Estimated by a model fitted to DFT

| Compound | Method | Remark | Result |
|---|---|---|---|
| Cmc21 MoP2(010) on P-1 HfZrO4(001) [baddeleyite (001)] | ML-r2SCAN+rVV10 | this method failed a lab check: work of separation | ideal work of separation (W_sep) 0.9 J m⁻² |
| PdHg (101) (P4/mmm) covered by YNi₂ (111) (Fd3̄m) | ML-r2SCAN+rVV10 | - | ideal work of separation (W_sep) 2.76 J m⁻² |
| Pm-3m MgAg(100) on Fm-3m TaN(100) | ML-r2SCAN+rVV10 | - | ideal work of separation (W_sep) 1.32 J m⁻² |
| AuZn (100) (Pm3̄m) covered by tantalum nitride (112̄0) (P6̄2m) | ML-r2SCAN+rVV10 | - | ideal work of separation (W_sep) 2.01 J m⁻² |
| gallium fluoride (0001) (R3̄c) covered by beryllium oxide (112̄0) (P6₃mc) | ML-r2SCAN+rVV10 | - | ideal work of separation (W_sep) 0.82 J m⁻² |
| lead fluoride (110) (Fm3̄m) covered by antimony selenide (100) (Pnma) | ML-r2SCAN+rVV10 | - | ideal work of separation (W_sep) 0.28 J m⁻² |
| Ca₃GeO (110) (Imma) covered by titanium ditelluride (0001) (P3̄m1) | ML-r2SCAN+rVV10 | this method failed a lab check: work of separation | ideal work of separation (W_sep) 1.07 J m⁻² |
| barium calcium tungstate (101) (I4/m) covered by niobium diselenide (0001) (P6₃/mmc) | ML-r2SCAN+rVV10 | this method failed a lab check: work of separation | ideal work of separation (W_sep) 0.65 J m⁻² |
| R-3m PdCoO2(0001) on P4/nmm BiOI(001) | ML-r2SCAN+rVV10 | this method failed a lab check: work of separation | ideal work of separation (W_sep) 1.4 J m⁻² |
| hafnium oxide (001) (P4₂/nmc) covered by K₂PtS₂ (011) (Immm) | ML-r2SCAN+rVV10 | - | ideal work of separation (W_sep) 0.48 J m⁻² |
| cadmium selenide (101̄0) (P6₃mc) covered by ruthenium (101̄1) (P6₃/mmc) | ML-r2SCAN+rVV10 | this method failed a lab check: work of separation | ideal work of separation (W_sep) 1.81 J m⁻² |
| Cmc21 Al4CO4(110) on Fm-3m CdF2(111) | ML-r2SCAN+rVV10 | - | ideal work of separation (W_sep) 1.4 J m⁻² |
| PdGa (100) (P2₁3) covered by nickel monoboride (010) (Cmcm) | ML-r2SCAN+rVV10 | - | ideal work of separation (W_sep) 2.47 J m⁻² |
| cobalt aluminide (110) deposited on Ti-terminated lead titanate (100) (tetragonal perovskite type) | ML-r2SCAN+rVV10 | this method failed a lab check: a work of adhesion's change between two substrates | separation work 1.95 J m⁻² |
| MgPdF₆ (0001) (R3̄) covered by germanium telluride (111) (Fm3̄m) | ML-r2SCAN+rVV10 | - | ideal work of separation (W_sep) 2.08 J m⁻² |
| silver phosphate (100) (P4̄3n) covered by FeAl₃Si₂ (001) (Pbcn) | ML-r2SCAN+rVV10 | this method failed a lab check: work of separation | ideal work of separation (W_sep) 2.84 J m⁻² |
| P6/mmm YCu5(10-10) on P63mc BeO(10-10) | ML-r2SCAN+rVV10 | this method failed a lab check: work of separation | ideal work of separation (W_sep) 1.19 J m⁻² |
| strontium carbonate (001) (Pnma) covered by cobalt monoboride (001) (Pnma) | ML-r2SCAN+rVV10 | this method failed a lab check: work of separation | ideal work of separation (W_sep) 1.2 J m⁻² |
| Fm-3m PtIn2(111) on I4/mcm TlInSe2(110) | ML-r2SCAN+rVV10 | this method failed a lab check: work of separation | ideal work of separation (W_sep) 0.86 J m⁻² |
| lithium iodide (110) (Fm3̄m) covered by Sr₃SiO (100) (Pnma) | ML-r2SCAN+rVV10 | - | ideal work of separation (W_sep) 0.56 J m⁻² |
| magnesium telluride (112̄0) (P6₃mc) covered by aluminum diboride (0001) (P6/mmm) | ML-r2SCAN+rVV10 | this method failed a lab check: work of separation | ideal work of separation (W_sep) 0.47 J m⁻² |
| antimony trisulfide (100) (Pnma) covered by strontium cyanamide (011̄2) (R3̄m) | ML-r2SCAN+rVV10 | - | ideal work of separation (W_sep) 0.4 J m⁻² |
| sodium chloride (100) (Fm3̄m) covered by iridium oxide (110) (P4₂/mnm) | ML-r2SCAN+rVV10 | this method failed a lab check: work of separation | ideal work of separation (W_sep) 0.89 J m⁻² |
| cesium fluoride (100) (Fm3̄m) covered by zinc rhodium oxide (100) (Fd3̄m) | ML-r2SCAN+rVV10 | - | ideal work of separation (W_sep) 1.13 J m⁻² |